Calculated results with some random noise added

## beta-silicon carbide, C_Si–C_Si pair
approximate HSE06 results
E_b for C_Si× + C_Si× ⇌ (C_Si–C_Si)× (energy released on pairing): -0.34 eV

## monoclinic hafnium oxide [No. 14], N_O–N_O pair
approximate HSE06 results
E_b for N_O′ + N_O•• ⇌ (N_O–N_O)• (energy released on pairing): 2.08 eV

## wurtzite gallium nitride [No. 186], As_N–V_N pair
approximate HSE06 results
E_b for neutral pair from neutral constituents (energy released on pairing): 0.68 eV

## monoclinic gallium oxide, N_O–V_Ga pair
approximate HSE06 results
remark: N_O–v_Ga can rearrange into a lower defect; the host may rearrange around v_Ga(-2); v_Ga can rearrange into a lower defect
E_b for E_F at midgap (energy released on pairing): 3.8 eV